Machine-learning estimates

[ML-HSE06 + spin-orbit coupling] GaAsSb (Sb content 81.25%)/In0.125Al0.875As0.125Sb0.875 interface on a (001) GaSb substrate (remark: this method failed a lab check): conduction-band edge of In0.125Al0.875As0.125Sb0.875 above that of GaAs0.1875Sb0.8125 = 0.68 eV
[ML-r²SCAN] CaMn26O27(110) surface (F-43m): VBM depth below vacuum = 3.81 eV